Estimates for ideal, clean interfaces

Q: What does estimated r2SCAN+rVV10 give for the TiSi2(021) [Cmcm]/MgS(100) interface (remark: this method failed a lab check: work of separation)?
A: The separation work is 0.39 J m-2.

Task: estimate the estimated r2SCAN+rVV10 result for the Sc2C(0001)/Al(111) interface.
Answer: separation work 2.67 J m-2

Task: estimate the estimated r2SCAN+rVV10 result for the SrPd5(10-10)/ilmenite-type CaSnO3(01-12) interface (remark: this method failed a lab check: work of separation).
Answer: separation work 1.36 J m-2

Q: What does estimated r2SCAN+rVV10 give for P63/m Nb3Se4(10-10) on F-43m AlSb(110) (remark: this method failed a lab check: work of separation)?
A: The separation work is 0.82 J m-2.

Task: estimate the estimated r2SCAN+rVV10 result for P4/mmm MnGa(001) on P63/mmc CuAlO2(10-10) (remark: this method failed a lab check: work of separation).
Answer: separation work 1.94 J m-2

Task: estimate the estimated r2SCAN+rVV10 result for Mo(110)/B-terminated W2B(001) (remark: this method has passed no lab check, and failed one on pairs that react).
Answer: ideal work of separation (W_sep) 5.4 J m-2

Task: estimate the estimated r2SCAN+rVV10 result for the MnAl(201)/V3Ge(110) interface.
Answer: separation work 4.57 J m-2

Task: estimate the estimated r2SCAN+rVV10 result for Pm-3m SrTiO3(100) on I-42m Cu2WS4(001).
Answer: separation work 0.51 J m-2

Q: What does estimated r2SCAN+rVV10 give for the TiC(100)/SiO2(001) [I-42d] interface (remark: this method failed a lab check: work of separation)?
A: The separation work is 1.68 J m-2.

Task: estimate the estimated r2SCAN+rVV10 result for the HoMg(100)/Pt2Si(100) interface.
Answer: separation work 3.77 J m-2

Task: estimate the estimated r2SCAN+rVV10 result for the Mn3Ga(001)/CrB(010) interface.
Answer: separation work 4.62 J m-2

Task: estimate the estimated r2SCAN+rVV10 result for the FeNi(101)/cubic GaN(110) interface (remark: this method failed a lab check: work of separation).
Answer: separation work 2.81 J m-2

Task: estimate the estimated r2SCAN+rVV10 result for the ZrH2(112)/Nb3Si2(100) interface.
Answer: separation work 2.93 J m-2

Task: estimate the estimated r2SCAN+rVV10 result for the IrO2(100)/WC(10-11) interface.
Answer: separation work 4.21 J m-2

Q: What does estimated r2SCAN+rVV10 give for Pnma Ru4Si3(001) on Cc Ga2Se3(010) (remark: this method failed a lab check: work of separation)?
A: The separation work is 1.77 J m-2.

Task: estimate the estimated r2SCAN+rVV10 result for the Mg(10-10)/Ge(100) interface (remark: this method failed a lab check: work of separation).
Answer: separation work 1.45 J m-2

Task: estimate the estimated r2SCAN+rVV10 result for P42/mnm GeO2(110) on P4/nmm SrHBr(001).
Answer: separation work 0.33 J m-2

Q: What does estimated r2SCAN+rVV10 give for the VH2(110)/CsAu(110) interface (remark: this method failed a lab check: work of separation)?
A: The separation work is 0.92 J m-2.

Q: What does estimated r2SCAN+rVV10 give for the Cu6Sn5(001)/HfW2(110) interface?
A: The separation work is 3.89 J m-2.

Task: estimate the estimated r2SCAN+rVV10 result for the Cu2ZnSnS4(001)/BaSb2O6(10-12) interface.
Answer: separation work 1.12 J m-2

Q: What does estimated r2SCAN+rVV10 give for the Cd(10-10)/SiC(110) [F-43m] interface (remark: this method failed a lab check: work of separation)?
A: The separation work is 1.79 J m-2.

Task: estimate the estimated r2SCAN+rVV10 result for the Al(100)/NiS(02-21) interface.
Answer: separation work 2.02 J m-2

Task: estimate the estimated r2SCAN+rVV10 result for Nb(110)/BeAl2O4(100) (remark: this method failed a lab check: a work of adhesion's change between two substrates).
Answer: ideal work of separation (W_sep) 2.01 J m-2

Task: estimate the estimated r2SCAN+rVV10 result for Ce(001)/RuB2(210) (remark: this method has passed no lab check, and failed one on pairs that react).
Answer: ideal work of separation (W_sep) 3.79 J m-2

Task: estimate the estimated r2SCAN+rVV10 result for the TiAl(101)/Ti5Si3(0001) interface.
Answer: separation work 3.54 J m-2

Q: What does estimated r2SCAN+rVV10 give for the PtAl(111)/ScVO4(100) interface (remark: this method failed a lab check: work of separation)?
A: The separation work is 1.15 J m-2.

Q: What does estimated r2SCAN+rVV10 give for the Ni3Se2(10-11)/BiSe2(100) interface (remark: this method failed a lab check: work of separation)?
A: The separation work is 0.98 J m-2.

Task: estimate the estimated r2SCAN+rVV10 result for the AuZn(111)/Co2MnGa(110) interface.
Answer: separation work 2.68 J m-2

Q: What does estimated r2SCAN+rVV10 give for the SrNb4O6(001)/AuSn(10-10) interface?
A: The separation work is 1.08 J m-2.

Task: estimate the estimated r2SCAN+rVV10 result for the Sr2SnS4(010)/BaMgF4(010) interface.
Answer: separation work 0.6 J m-2

Q: What does estimated r2SCAN+rVV10 give for the Cr2AlC(0001)/KNiF3(100) interface (remark: this method failed a lab check: work of separation)?
A: The separation work is 1.01 J m-2.

Task: estimate the estimated r2SCAN+rVV10 result for the Ni3C(11-23)/Mg(10-11) interface.
Answer: separation work 3.03 J m-2